Surrogate-model predictions

With ML-estimated r2SCAN+rVV10, we obtain for the potassium lanthanum sulfide (0001) (R-3m)/CaAgAs(0001) (P-62m) interface an interfacial work of separation of 1.01 J/m2. Calculations on the InGa<sub>3</sub>N<sub>4</sub>(010) (Cm) [wurtzite (11-20)]/gallium phosphide (100) (F-43m) interface with ML-estimated r2SCAN+rVV10 yield an interfacial work of separation of 1.8 J/m2. With ML-estimated r2SCAN+rVV10, we obtain for the TiGa<sub>3</sub>(112) (I4/mmm)/LiGa(111) (Fd-3m) interface an interfacial work of separation of 1.3 J/m2. Calculations on the bismuth sulfide (100) (Pnma)/rubidium chloride (110) (Fm-3m) interface with ML-estimated r2SCAN+rVV10 yield an interfacial work of separation of 0.25 J/m2. Calculations on the ruthenium aluminide (100) (Pm-3m)/hafnium oxide (11-1) (P2<sub>1</sub>/c) interface with ML-estimated r2SCAN+rVV10 (remark: this method failed a lab check: work of separation) yield an interfacial work of separation of 2.19 J/m2. Calculations on the strontium chloride (111) (Fm-3m)/antimony triiodide (01-12) (R-3) interface with ML-estimated r2SCAN+rVV10 yield an interfacial work of separation of 0.17 J/m2. Calculations on Zn(0001) on Mo5Si3(101) (W5Si3 structure) with ML-estimated r2SCAN+rVV10 (remark: this method has passed no lab check, and failed one on pairs that react) yield an interfacial work of separation of 2.76 J/m2. With ML-estimated r2SCAN+rVV10, we obtain for the diplatinum silicide (100) (I4/mmm)/BaNb<sub>4</sub>O<sub>6</sub>(100) (P4/mmm) interface an interfacial work of separation of 2.63 J/m2. Calculations on the sodium(100) (Im-3m)/gallium antimonide (100) (F-43m) interface with ML-estimated r2SCAN+rVV10 (remark: this method failed a lab check: work of separation) yield an interfacial work of separation of 1.16 J/m2. With ML-estimated r2SCAN+rVV10, we obtain for the niobium diarsenide (10-1) (C2/m)/tantalum diarsenide (20-1) (C2/m) interface an interfacial work of separation of 1.38 J/m2. Calculations on the LaPd<sub>3</sub>(100) (Pm-3m)/Mo<sub>3</sub>Al<sub>2</sub>C(100) (P4<sub>1</sub>32) interface with ML-estimated r2SCAN+rVV10 yield an interfacial work of separation of 4.21 J/m2. With ML-estimated r2SCAN+rVV10, we obtain for the Cu<sub>3</sub>Sn(001) (Pmmn)/Ca<sub>2</sub>PI(0001) (R-3m) interface (remark: this method failed a lab check: work of separation) an interfacial work of separation of 0.24 J/m2. With ML-estimated r2SCAN+rVV10, we obtain for the gallium antimonide (110) (F-43m)/Ba<sub>2</sub>ZnN<sub>2</sub>(110) (I4/mmm) interface an interfacial work of separation of 0.98 J/m2. With ML-estimated r2SCAN+rVV10, we obtain for the titanium diantimonide (110) (I4/mcm)/NbPd<sub>3</sub>(112) (I4/mmm) interface an interfacial work of separation of 2.89 J/m2. With ML-estimated r2SCAN+rVV10, we obtain for the tantalum dioxide (110) (P4<sub>2</sub>/mnm)/neodymium monoselenide (100) (Fm-3m) interface an interfacial work of separation of 1.58 J/m2. With ML-estimated r2SCAN+rVV10, we obtain for Pnma LaYO3(100) on F-43m TiCoSb(110) an interfacial work of separation of 2.15 J/m2. With ML-estimated r2SCAN+rVV10, we obtain for the silicon nitride (10-10) (P6<sub>3</sub>/m)/ruthenium diphosphide (010) (Pnnm) interface an interfacial work of separation of 1.83 J/m2. Calculations on a cerium(111) coating on hafnium monosilicide (210) with ML-estimated r2SCAN+rVV10 (remark: this method has passed no lab check, and failed one on pairs that react) yield an interfacial work of separation of 2.81 J/m2. Calculations on Pm-3m NdZn(100) on Fd-3m Ge(100) with ML-estimated r2SCAN+rVV10 (remark: this method failed a lab check: work of separation) yield an interfacial work of separation of 2.58 J/m2. Calculations on the osmium(0001) (P6<sub>3</sub>/mmc)/aluminum nitride (0001)A (P6<sub>3</sub>mc) interface with ML-estimated r2SCAN+rVV10 (remark: this method failed a lab check: work of separation) yield an interfacial work of separation of 3.14 J/m2. With ML-estimated r2SCAN+rVV10, we obtain for the cobalt monoboride (110) (Pnma)/BaMoO<sub>3</sub>(100) (Pm-3m) interface an interfacial work of separation of 2.41 J/m2. Calculations on the niobium tetratelluride (110) (P4/mcc)/Cu<sub>2</sub>ZnSiTe<sub>4</sub>(103) (I-42m) interface with ML-estimated r2SCAN+rVV10 (remark: this method failed a lab check: work of separation) yield an interfacial work of separation of 0.38 J/m2. Calculations on a lead(111) coating on rutile-type silica(110) with ML-estimated r2SCAN+rVV10 (remark: this method failed a lab check: a work of adhesion's change between two substrates) yield an interfacial work of separation of 0.5 J/m2. Calculations on Pnma SnS(100) on Pm-3m BaSnO3(110) with ML-estimated r2SCAN+rVV10 yield an interfacial work of separation of 0.89 J/m2. Calculations on the nickel carbide (01-12) (R-3c)/aluminum tetraoxycarbide (110) (Cmc2<sub>1</sub>) interface with ML-estimated r2SCAN+rVV10 (remark: this method failed a lab check: work of separation) yield an interfacial work of separation of 1.39 J/m2. Calculations on the BaZrN<sub>2</sub>(001) (P4/nmm)/bismuth diselenide (100) (C2/m) interface with ML-estimated r2SCAN+rVV10 yield an interfacial work of separation of 1 J/m2. Calculations on Im-3m Nb(110) on I4/mmm ZrH2(101) with ML-estimated r2SCAN+rVV10 yield an interfacial work of separation of 2.99 J/m2. With ML-estimated r2SCAN+rVV10, we obtain for Im-3m Ta(110) on C2/m TiO(20-1) an interfacial work of separation of 3.09 J/m2. Calculations on the potassium sulfide (110) (Fm-3m)/carbon(110) (Fd-3m) interface with ML-estimated r2SCAN+rVV10 yield an interfacial work of separation of 0.81 J/m2. Calculations on the disilicon dinitride oxide (110) (Cmc2<sub>1</sub>)/sodium nitrate (10-14) (R-3c) interface with ML-estimated r2SCAN+rVV10 yield an interfacial work of separation of 1.11 J/m2. With ML-estimated r2SCAN+rVV10, we obtain for the manganese phosphorus trisulfide (001) (C2/m)/RbDyO<sub>2</sub>(0001) (R-3m) interface an interfacial work of separation of 0.27 J/m2. With ML-estimated r2SCAN+rVV10, we obtain for Pnma LaGaO3(001) on Fm-3m NaCl(110) an interfacial work of separation of 0.75 J/m2.